Estimated by a model fitted to DFT

| Crystal | Case | Theory | Binding energy (positive if they attract) (As_N(0) + Cr_i(+1) → As_N–Cr_i(+1)) [eV] |
|---|---|---|---|
| wurtzite GaN | Cr_i interstitial beside arsenic at a nitrogen site | estimated HSE06 | 0.34 |